CuAuNpO$_4$ [P2$_1$] / ML-r2SCAN / estimated band gap 0.6 eV
Ba$_2$Zn$_{13}$N$_{10}$ [C2] / ML-r²SCANh / estimated band gap 1.1 eV
Ba$_2$LaAu$_7$ [I4/m] / ML-r2SCAN / estimated band gap 0.0 eV
GaBr$_3$ [R-3] / ML-r²SCAN+rVV10 / estimated band gap 3.0 eV